Machine-learning estimates, not calculations

estimated r²SCAN+rVV10 gives a V2AlC(0001)/CdUO4(010) junction (remark: this method failed a lab check: work of separation) an interfacial work of separation of 3.04 J m⁻².
estimated r²SCAN+rVV10 predicts that a Mo2B(001)/cubic ZnS(110) junction (remark: this method failed a lab check: work of separation) has an interfacial work of separation of 2.58 J m⁻².
estimated r²SCAN+rVV10 predicts that Fm-3m KCl(100) on Fm-3m Na2Te(111) has an interfacial work of separation of 0.31 J m⁻².
estimated r²SCAN+rVV10 gives Fm-3m Ni(111) on P4mm BaTiO3(110) (remark: this method failed a lab check: work of separation) an interfacial work of separation of 1.24 J m⁻².
estimated r²SCAN+rVV10 gives a K3OI(110)/RbHoO2(10-14) junction an interfacial work of separation of 0.29 J m⁻².
estimated r²SCAN+rVV10 gives a Bi(01-12)/ZrS2(0001) junction (remark: this method failed a lab check: work of separation) an interfacial work of separation of 0.33 J m⁻².
estimated r²SCAN+rVV10 gives Cd(0001) in contact with YVO4(110) (zircon type) (remark: this method failed a lab check: a work of adhesion's change between two substrates) an interfacial work of separation of 0.47 J m⁻².
estimated r²SCAN+rVV10 predicts that a ScB2(11-20)/BaO2(001) junction (remark: this method failed a lab check: work of separation) has an interfacial work of separation of 2.45 J m⁻².
estimated r²SCAN+rVV10 gives a Ba2ZnN2(101)/SrMg2N2(0001) junction an interfacial work of separation of 0.78 J m⁻².
estimated r²SCAN+rVV10 gives a Nb3S4(11-20)/Mg3BN3(10-12) junction (remark: this method failed a lab check: work of separation) an interfacial work of separation of 2.04 J m⁻².
estimated r²SCAN+rVV10 predicts that a TiAlN2(110) [rock salt (100)]/SrNbO3(010) junction has an interfacial work of separation of 3.24 J m⁻².
estimated r²SCAN+rVV10 predicts that a RbGeI3(100)/InP(100) junction has an interfacial work of separation of 0.7 J m⁻².
estimated r²SCAN+rVV10 predicts that a Hf5Si3(10-10)/body-centered cubic W(110) junction has an interfacial work of separation of 5.54 J m⁻².
estimated r²SCAN+rVV10 predicts that a Nb(111)/HfRu(100) junction has an interfacial work of separation of 5.04 J m⁻².
estimated r²SCAN+rVV10 predicts that a PaAs(100)/CaAg(001) junction has an interfacial work of separation of 1.4 J m⁻².
estimated r²SCAN+rVV10 predicts that In(101) in contact with SiO2(100) (rutile structure) (remark: this method failed a lab check: a work of adhesion's change between two substrates) has an interfacial work of separation of 0.33 J m⁻².